Approximate values from a learned model for possibly hypothetical materials (not calculations)

C₈H₁₈Cl₃O₅Pr (P1̄, no. 2)
functional: ML-r²SCAN+rVV10
vl: 3.8 km s⁻¹

Ba7 Eu1 Ge12 La16 N8 (P3̄m1, no. 164)
functional: ML-r²SCAN+rVV10
vl: 4.0 km s⁻¹

Cr2CoIr (I4/mmm)
functional: ML-r2SCAN meta-GGA
vl: 5.0 km s⁻¹

Fe1 La3 Sc3 Si2 (P6̄2m, no. 189)
functional: ML-r2SCAN meta-GGA
vl: 4.5 km s⁻¹

ZrNiAl5 (P4/mmm)
functional: ML-r2SCAN meta-GGA
vl: 7.2 km s⁻¹

Ni7 P2 Sb1 (I4/mmm, no. 139)
functional: ML-r2SCAN meta-GGA
vl: 5.8 km s⁻¹

CaLaSi2 (Cmcm)
functional: ML-r2SCAN meta-GGA
vl: 5.6 km s⁻¹

Ba1 Eu1 N2 Re2 (P4̄m2, no. 115)
functional: ML-r2SCAN meta-GGA
vl: 4.1 km s⁻¹